However they are worded, all statements below give machine-learned estimates of the named method's results, not calculations or measurements. Some random noise has been added.

The table lists the surrogate r2SCAN segregation energy for the amorphous SnO2/Si(001) heterointerface hosting the Fe_i defect (remark: an idealized interface; a learned potential made the glass) as 0.0 eV.
Property: segregation energy (final minus initial energy as the dopant leaves the semiconductor interior for the best interface site); system: an interstitial B atom at an interface site in the ZrVSi/Si(110) stack (remark: an idealized interface); surrogate r2SCAN value: about -3.8 eV.
Method: surrogate r2SCAN; property: bulk-to-interface segregation energy; structure: Ga on the Ge sublattice at the HfGe/Ge(110) interface (remark: an idealized interface); value: 0.1 eV.
Density functional theory with surrogate r2SCAN puts the segregation energy (minimum dopant energy over interface sites minus its energy within the semiconductor) for an interface between W and Ge(110) containing C at a site normally held by Ge (remark: an idealized interface) at about -0.6 eV.
The surrogate r2SCAN functional places the interface segregation energy for one Mn atom in an interstitial position in the interfacial region of Ni2Ga3/Si(110) (remark: an idealized interface) at -2.1 eV.
